Ca2SiO3(OH)2 in Pbca, (001) surface, from the bulk band edges
functional: ML-HSE06
E$_{vac}$ − E$_{VBM}$: 6.84 eV

Mg$_{30}$FeVO$_{32}$(201) surface in No. 123, from the bulk band edges
functional: ML-HSE06
E$_{vac}$ − E$_{VBM}$: 3.55 eV

Cs$_2$RbCo(CN)$_6$(110) surface in No. 225, from the bulk band edges
functional: ML-HSE06
E$_{vac}$ − E$_{VBM}$: 8.78 eV

Na$_2$CaV$_2$S$_6$·8H$_2$O(10$\bar{1}$) surface in No. 15, from the bulk band edges
functional: ML-HSE06
E$_{vac}$ − E$_{VBM}$: 6.22 eV